Approximate values from a learned model for materials that may not exist (not first-principles results):

When AuPd8Y15La6 (P-6m2) is calculated with ML-r²SCAN, from the Fermi surface, the direction-averaged plasma frequency is 1.73 eV.
When Ti6Nb5Au8N4 (Pmc21) is calculated with ML-DFT (r2SCAN), the unscreened plasma frequency is 2.24 eV.